Estimates, from a fitted model

For each compound: ML-estimated band gap [electron volts]; ML-estimated coefficient of thermal conductivity [W/(cm K)]
NdAgSO (P4/nmm) = 2.51 0.0178
NaInS1.1Se0.9 = 2.63 0.0159
Al₀.₀₅Cd₀.₉₅Sb₀.₁Te₀.₉ = 1.32 0.0152
Li₂MnSn₂Se₆ = 1.45 0.0119
Ag₂MnGeS₄ (Pmn2₁) = 2.32 0.0063
CaPrCoO₄ = 1.89 0.0306
TeSn₀.₇₅Ge₀.₂₅ = 0.34 0.0114
V₃CO₃ = 0.09 0.067